# ML estimates for possibly hypothetical materials

amorphous Ge<sub>19</sub>Te<sub>71</sub>Se<sub>10</sub> was studied in ML-r²SCAN with HSE06's shift (remark: a learned potential made the glass; this method failed a lab check), where its estimated Tauc gap equals 0.68 eV.

MgInCrS<sub>4</sub> (No. 74) was studied in ML-DFT (r2SCAN), where its hole mass equals 1.65 m_e.

Within ML-DFT (r2SCAN), Sc<sub>2</sub>AgS (No. 63) is found to have a shear modulus of 38.7 GPa.

Within ML-r²SCAN on a learned potential's paths, Ir diffusion via vacancies in Mg<sub>2</sub>Zr<sub>2</sub>Zn<sub>2</sub>Ir<sub>9</sub> (No. 164) (path: the easiest) is found to have a migration barrier of 2.20 eV.

GaCa3AsS3 (Pmm2) was studied in ML-r²SCAN+rVV10, where its bulk modulus equals 58 GPa.

Within ML-r²SCAN with hybrid band edges, the interface between a-AlPO<sub>4</sub> and monolayer MoS<sub>2</sub> (remark: a learned potential made the glass; this method failed a lab check) is found to have an electron barrier of 2.86 eV.

Within ML-r²SCAN+rVV10, Zn2Co3AlS8 (P-43m) is found to have a shear modulus of 59 GPa.

Pb(111) bonded to ε-TaN-type TaN(11−20) was studied in ML-r²SCAN+rVV10 (remark: this method failed a lab check), where its work of separation equals 0.86 J/m².

amorphous B60P21Ca19 oxide was studied in ML-DFT (r2SCAN) (remark: a learned potential made the glass), where its static dielectric constant equals 5.66.

Within ML-r²SCAN+rVV10 with HSE06 band edges, Mo at the In position (Mo<sub>In</sub>) in AgMg<sub>2</sub>InSe<sub>4</sub> (No. 8) (remark: further charges may be stable) is found to have a transition level above valence band (0/-1) of 1.34 eV.

Within ML-DFT (r2SCAN), Ra<sub>2</sub>Sb<sub>2</sub>O<sub>5</sub>N (No. 164) is found to have a bulk modulus of 91 GPa.

Te at the N position (Te<sub>N</sub>) in HfNH (No. 62) was studied in an ML model of the study of a defect (r²SCAN, against HSE06's band edges) (remark: further charges may be stable), where its defect's formation energy in mid-gap, under the growth that favours it equals 4.84 eV.

Si<sub>3</sub>InAs<sub>5</sub> (No. 12) (temperature: 300) was studied in ML-DFT (r2SCAN), where its mean lattice thermal conductivity with one isotope of each element at 300 K by the Boltzmann equation in r2SCAN equals 5.6 W/(m K).

TiRu(100)/LaYO<sub>3</sub>(100) was studied in ML-r²SCAN+rVV10 with HSE06 band edges (remark: this method failed a lab check), where its electron barrier equals 2.15 eV.

Within ML-DFT (r2SCAN), Al and Ag on each other's sites in ErAg11Al (C2/m) (charge: 0) is found to have an energy to exchange two nearby atoms of -0.03 eV.

Within ML-HSE06+D3, CdCuCl<sub>4</sub> (No. 111) is found to have an estimated band gap of 2.91 eV.

Within ML-RPBE, the Fe<sub>2</sub>TaAl(110) surface (No. 225) is found to have an adsorption energy of O by RPBE of -1.62 eV.

Within ML-hybrid DFT (HSE06), LiOsBr6 (P42/m) is found to have an estimated band gap of 1.62 eV.

the Sr<sub>0.5</sub>Pb<sub>0.5</sub>HfO<sub>3</sub>/BaSn<sub>0.5</sub>Ge<sub>0.5</sub>O<sub>3</sub> heterojunction, strained to PbHfO<sub>3</sub> (001) was studied in an ML model of a dielectric-dependent hybrid + spin-orbit coupling (remark: this method failed a lab check), where its electron barrier from the first layer into the second equals -3.38 eV.

Within ML-r²SCAN+rVV10 with HSE06 band edges, Ca<sub>2</sub>PI(0001)/InTaO<sub>4</sub>(010) is found to have a valence offset (film less substrate) of 1.96 eV.

Within ML-DFT (r2SCAN), Gd4Fe3Co (Im-3m) is found to have a bulk modulus of 60 GPa.

Si on N's site in MgSiN2 (Pna21) was studied in ML-hybrid DFT (HSE06) (remark: further charges may be stable), where its transition level above valence band (+1/0) equals 1.80 eV.

Within an ML model of the study of adsorption in HSE06 (starting from r²SCAN+rVV10's structures), the Ba<sub>2</sub>Mg<sub>4</sub>CdGeTe<sub>8</sub>(1-10) surface (No. 2) is found to have an adsorption energy of S by HSE06 of -0.15 eV.

Within ML-r²SCAN with HSE06's shift, amorphous 71.4Al<sub>2</sub>O<sub>3</sub>-10.5Y<sub>2</sub>O<sub>3</sub>-8.6La<sub>2</sub>O<sub>3</sub>-9.5HfO<sub>2</sub> (mol%) (remark: a learned potential made the glass; this method failed a lab check) is found to have an estimated Tauc gap of 6.11 eV.

amorphous As<sub>38</sub>S<sub>52</sub>Se<sub>10</sub> was studied in ML-r²SCAN+D3 (remark: a learned potential made the glass), where its formation energy equals -0.04 eV/atom.

Within ML-DFT (r2SCAN), the Ga impurity in HCP Co at T = 500 K is found to have a free energy of segregation to grain boundaries of -0.17 eV.

Within ML-DFT (r2SCAN), TlGdSe2 (P63/mmc) is found to have a static permittivity of 21.8.

Within ML-hybrid DFT (HSE06), Mg at the Y position (Mg<sub>Y</sub>) in YAl<sub>7</sub>N<sub>8</sub> (No. 8) (remark: further charges may be stable) is found to have a transition level above valence band (0/-1) of 0.88 eV.

Zr<sub>3</sub>Re<sub>2</sub>SnO<sub>12</sub> (No. 65) (temperature: 300) was studied in ML-DFT (r2SCAN), where its mean lattice thermal conductivity with one isotope of each element at 300 K by the Boltzmann equation in r2SCAN equals 17.4 W/(m K).

Mn5Ge3 on AlGaN2(0001) was studied in ML-r²SCAN with HSE06 band edges (remark: this method failed a lab check), where its electron barrier equals 1.66 eV.

the NaTaO<sub>3</sub>/Sr<sub>0.5</sub>Pb<sub>0.5</sub>ZrO<sub>3</sub> heterojunction, strained to NdGaO<sub>3</sub> (001) was studied in an ML model of a dielectric-dependent hybrid + spin-orbit coupling (remark: this method failed a lab check), where its hole barrier from the first layer into the second equals -1.43 eV.

Within ML-r²SCAN with HSE06's shift, amorphous 66.7ZrO<sub>2</sub>-25.3Ta<sub>2</sub>O<sub>5</sub>-8Y<sub>2</sub>O<sub>3</sub> (mol%) (remark: a learned potential made the glass; this method failed a lab check) is found to have an estimated Tauc gap of 4.87 eV.